According to ML-DFT (r2SCAN), the (103) surface of Gd2AlO2 (I4/mmm) has an adsorption energy of OOH by r2SCAN of 1.59 eV. At the ML model of the study of adsorption in HSE06+D4 (starting from r²SCAN's structures) level, a MgPd₃Ga₂(112̄8) slab (P6₃/mmc) shows an adsorption energy of H by HSE06+D4 of -0.40 eV. According to ML-RPBE, a Ga₅IrSi₃S₁₅(001) slab (P1̄) has an adsorption energy of H by RPBE of 0.70 eV. At the ML-RPBE level, a ZnAlAsTe(101̄1) slab (R3m) shows an adsorption energy of N by RPBE of 1.02 eV. According to ML-DFT (r2SCAN), a Ta₂Pd₉Cu(011) slab (Pm) has an adsorption energy of OOH by r2SCAN of 2.49 eV. According to ML-DFT (r2SCAN), a Th₂Au₂Bi(201) slab (P4/mbm) has an adsorption energy of F by r2SCAN of -2.70 eV. At the ML-RPBE level, a Na₄SiTe₄(331) slab (P4̄3m) shows an adsorption energy of OOH by RPBE of 3.40 eV. According to ML-RPBE, a Mg₂Ni₂₀SnSb₅(101) slab (P4/mmm) has an adsorption energy of CH3 by RPBE of 0.46 eV.